ML estimates for possibly hypothetical materials (not calculations)

K3Rb2SrBi2Cl13 (P1)
functional: ML-r²SCAN and r²SCAN+rVV10
static ε$_{r}$: 7.1

LuCl$_{3}$ (P6$_{3}$/m, hexagonal)
functional: ML-r²SCAN and r²SCAN+rVV10
static ε$_{r}$: 7.3

SrGaSnH (P3m1, trigonal)
functional: ML-r2SCAN
static ε$_{r}$: 19.7

Hg$_{6}$Ti$_{2}$O$_{7}$ (C2/m, monoclinic)
functional: ML-r2SCAN
static ε$_{r}$: 18.0

NaWF$_{6}$ (C2/m, monoclinic)
functional: ML-r²SCAN+U and HSE06
static ε$_{r}$: 4.79

BaZn$_{4}$O$_{8}$ (R$\bar{3}$m, rhombohedral)
functional: ML-PBEsol+U
static ε$_{r}$: 13.1

Ge3MoO6 (P-1)
functional: ML-r²SCAN+U and HSE06
static ε$_{r}$: 10.5

Ag(Ge$_{4}$H$_{4}$N$_{2}$)(NO$_{2}$) (C2/c, monoclinic)
functional: ML-r²SCAN and r²SCAN+rVV10
static ε$_{r}$: 6.44

SbTe$_{2}$ (C2/m, monoclinic)
functional: ML-r²SCAN and r²SCAN+rVV10
static ε$_{r}$: 94

calciotantite (CaTa$_{4}$O$_{11}$)
functional: ML-r2SCAN
static ε$_{r}$: 40.0

Bi$_{2}$Fe$_{8}$O$_{15}$ (P$\bar{1}$, triclinic)
functional: ML-r2SCAN
static ε$_{r}$: 22.2

BaZn(CO3)2 (R-3c)
functional: ML-r2SCAN
static ε$_{r}$: 11.3

BaMnO$_{3}$ (P6$_{3}$cm, hexagonal)
functional: ML-r²SCAN+U and HSE06
static ε$_{r}$: 19.0

MgAg2SiTe3Se (P2_1/m)
functional: ML-r²SCAN and r²SCAN+rVV10
static ε$_{r}$: 9.9

Gd$_{3}$PtGaS$_{7}$ (P6$_{3}$, hexagonal)
functional: ML-r²SCAN and HSE06
static ε$_{r}$: 16.3

Ga2FeCuB3O10 (P-1)
functional: ML-r²SCAN and HSE06
static ε$_{r}$: 10.5